Estimates, from a fitted model

Columns: ML-estimated Young's modulus [GPa]; ML-estimated Debye temperature [K]
Ge$_{2}$Rh, 150 340
ordered Zr$_{0.5}$Ti$_{0.5}$Ta$_{0.5}$Nb$_{0.5}$C$_{2}$, 480 700
NbSi, 300 530
Cd$_{3}$Sn$_{2}$, 44 170
C$_{2}$Er$_{2}$O$_{7}$, 140 440
Ga$_{2}$GdN$_{2}$, 200 430
Dy$_{3}$Nb$_{0.72}$Ta$_{0.28}$O$_{7}$, 200 430
Nd2Ge2O7 (P41), 150 430